ML-r2SCAN+rVV10 gives the (110) Ti3InN surface (space group Pm-3m, cubic) a surface energy of 2.40 J/m2.
ML-r2SCAN+rVV10 predicts that Be3GeP2S3 (space group Pnma) has a formation energy of -0.73 eV/atom.
ML-r²SCAN predicts that HfCrGe4 (space group Pmma, orthorhombic) has a shear modulus of 78 GPa.
ML-r²SCAN gives Ti2CuB2 (space group Cmmm, orthorhombic) a predicted band gap of 0.00 eV.
ML-r²SCAN predicts that a-ZrO2 covered by NbZr (remark: a learned potential made the glass; this method failed a lab check) has an effective work function of 3.78 eV.
ML-r2SCAN+rVV10 predicts that glassy Al2O3-B2O3-MgO-ZrO2 (27.6 mol% MgO, 14.6 mol% B2O3 and 9.8 mol% ZrO2, balance Al2O3) (remark: a learned potential made the glass) has a density of 3.10 g/cm³.
ML-r²SCAN gives Mg3Au13 (space group P4mm, tetragonal) a plasma frequency of 6.57 eV.
ML-BEEF-vdW, on RPBE's structures predicts that the (201) Ca3Au2 surface (space group P4/mbm, tetragonal) has an adsorption energy of N by BEEF-vdW of -0.62 eV.
ML-r2SCAN with hybrid band edges predicts that a GaN channel with an a-Ga0.5Si0.5N1.17 dielectric (remark: a learned potential made the glass; this method failed a lab check) has an electron barrier of 1.03 eV.
ML-r2SCAN+rVV10 gives LaInO4 (space group R-3, rhombohedral) a shear modulus of 40.2 GPa.
ML-r²SCAN gives barium metaniobate (BaNb2O6) (space group P4/mmm, tetragonal) (at 300 K) an isotopically pure lattice thermal conductivity of 4.8 W/(m K).
ML-r²SCAN gives Ba2Pt6Ge3 (space group P-62m, hexagonal) a predicted band gap of 0.00 eV.
ML-r2SCAN with hybrid band edges gives a GaAs channel with an a-Hf0.9Sn0.1O2 dielectric (remark: a learned potential made the glass; this method failed a lab check) an electron barrier of 1.61 eV.
ML-r²SCAN predicts that AlCd4GaAg2S8 (space group P1, triclinic) has a formation energy of -0.78 eV/atom.
ML-r²SCAN gives Ag3Al2S5 (space group Imm2, orthorhombic) a predicted band gap of 0.00 eV.
ML-r2SCAN+rVV10 predicts that holmium oxychloride (HoOCl) (space group P1, triclinic) has a shear modulus of 34.9 GPa.
an ML model of the study of a defect (r2SCAN, against HSE06's band edges) gives Sn replacing N (Sn(N)) in ordered In0.5Al0.5N (space group Pna21, orthorhombic) (remark: further charges may be stable) a defect's formation energy in mid-gap, under the growth that favours it of 6.13 eV.
ML-r2SCAN with HSE06 band edges predicts that Cl replacing O (Cl(O)) in zinc selenite (ZnSeO3) (space group Pnma, orthorhombic) (in the growth that favours it most) (remark: further charges may be stable) has a formation energy with Fermi level in mid gap of 2.67 eV.
ML-r²SCAN gives Ca4Dy6Zn2In7Co2 (space group Immm, orthorhombic) a bulk modulus of 53 GPa.
ML-HSE predicts that interstitial Co in CoO (space group P4/nmm) (remark: further charges may be stable) has a transition level above valence band (0/-1) of 2.64 eV.
ML-r2SCAN+rVV10 with HSE06 band edges gives a cubic Pd(100)/tetragonal InGaSb2(001) [zincblende (100)] stack (remark: this method failed a lab check) an electron barrier of 0.11 eV.
an ML model of a calculation of effective masses (r2SCAN on HSE06's structure, without spin-orbit coupling) predicts that BiSbO3 (space group P21/c) has a mean hole mass of 1.89 mₑ.
ML-r²SCAN gives glassy SnO2-Al2O3-Ga2O3 (22.8 mol% Al2O3 and 15.2 mol% Ga2O3, balance SnO2) (remark: a learned potential made the glass) a static dielectric constant of 12.2.
ML-r2SCANh predicts that Tl2BeO4 (space group I4/m) has an electronic permittivity of 5.21.
ML-r2SCAN+U predicts that the (110) Lu3Ga5O12 garnet surface has a surface energy of 2.05 J/m2.
ML-HSE06 on a learned potential's paths predicts that Ag diffusion via vacancies in AgHgSBr (space group Pmma, orthorhombic) (ion charge: 1, path: the easiest) has a migration barrier of 0.20 eV.
ML-r²SCAN predicts that crystalline TaMnN2 on amorphous Al2O3 with 7 O/nm² between them (remark: a learned potential made the glass) has a unrelaxed work of separation of 3.26 J/m².
ML-r²SCAN predicts that an isolated Nb solute atom in indium (In) (space group Fm-3m, cubic) has a heat of solution from its element of 1.13 eV.
ML-r2SCAN with HSE06 band edges gives HfSn on H-terminated diamond(001) (remark: this method failed a lab check) an electron barrier of 4.88 eV.
ML-r2SCAN, quasi-harmonic to first order predicts that yttrium sulphate (Y2(SO4)3) (space group P-6, hexagonal) has a mean linear thermal expansion at 300 K by r2SCAN of 6.9 10⁻⁶/K.
ML-r²SCAN gives Sr3Cr2S6 (space group R-3c, rhombohedral) a bulk modulus of 61 GPa.
ML-GGA-PBEsol gives the (001) MgSc2Zr2O5 surface (space group P-42m, tetragonal) a surface energy of 1.33 J/m2.